# Output of a DFT surrogate (not simulated directly)

With ML-r²SCAN, we obtain for rhombohedral Ga3RhBa8 (R3m, rhombohedral) a Re ε_r at 633 nm wavelength of -0.5.